# Neural-network predictions (not calculations)

ML-r2SCAN+rVV10 run on Cmce Bi₂TeO₆(111) with an I4/mmm Bi₂O₂Te(103) overlayer (remark: this method failed a lab check) finished: work of separation (WoS) = 1.11 J/m2
ML-r2SCAN+rVV10 run on C2/m ZnV₂O₆(001) with a Fd-3m CoAl₂O₄(100) overlayer (remark: this method failed a lab check) finished: work of separation (WoS) = 1.92 J/m2
ML-r2SCAN+rVV10 run on P4mm BaTiO3(110) on I4/mmm Pt2Si(112) (remark: this method failed a lab check) finished: work of separation (WoS) = 1.36 J/m2
ML-r2SCAN+rVV10 run on P-4m2 InGaAs₂(001) [zincblende (100)] with a Fm-3m HfN(100) overlayer, fit 4 (remark: this method failed a lab check) finished: work of separation (WoS) = 1.58 J/m2
ML-r2SCAN+rVV10 run on Cmc2₁ Bi₂SiO₅(100) with a C2/m Al₂O₃(100) overlayer (remark: this method failed a lab check) finished: work of separation (WoS) = 1.20 J/m2
ML-r2SCAN+rVV10 run on P6₃/mmc Re(0001) with a R-3m SrSn₂As₂(0001) overlayer, fit 2 (remark: this method failed a lab check) finished: work of separation (WoS) = 1.74 J/m2
ML-r2SCAN+rVV10 run on R-3 ScCl₃(0001) with a Pm-3m HoTl(111) overlayer (remark: this method failed a lab check) finished: work of separation (WoS) = 0.65 J/m2
ML-r2SCAN+rVV10 run on Ibam SiSe2(100) on F-43m BAs(111)B (remark: this method failed a lab check) finished: work of separation (WoS) = 0.25 J/m2
ML-r2SCAN+rVV10 run on Cmcm CaTi₂O₄(001) with a Fm-3m Rb₂TeCl₆(110) overlayer (remark: this method failed a lab check) finished: work of separation (WoS) = 1.31 J/m2
ML-r2SCAN+rVV10 run on Fm-3m K2O(110) on Pm-3m TlBr(110), fit 2 (remark: this method failed a lab check) finished: work of separation (WoS) = 0.81 J/m2
ML-r2SCAN+rVV10 run on F-43m BP(110) on R-3m RbSmS2(10-11) (remark: this method failed a lab check) finished: work of separation (WoS) = 0.47 J/m2
ML-r2SCAN+rVV10 run on P4₁2₁2 Ti₅Si₄(001) with a F-43m BAs(110) overlayer (remark: this method failed a lab check) finished: work of separation (WoS) = 2.42 J/m2
ML-r2SCAN+rVV10 run on P3₁21 BaZnO₂(01-12) with a Cmcm Ta₃N₅(110) overlayer (remark: this method failed a lab check) finished: work of separation (WoS) = 1.98 J/m2
ML-r2SCAN+rVV10 run on R-3m SnSb₂Te₄(0001) with a F-43m GaAs(110) overlayer (remark: this method failed a lab check) finished: work of separation (WoS) = 0.28 J/m2
ML-r2SCAN+rVV10 run on P6₃mc ZnO(11-20) with a P6/mmm NbB₂(10-11) overlayer (remark: this method failed a lab check) finished: work of separation (WoS) = 1.56 J/m2
ML-r2SCAN+rVV10 run on Pm-3m TmTl(100) on Fm-3m BaTe(100) (remark: this method failed a lab check) finished: work of separation (WoS) = 0.96 J/m2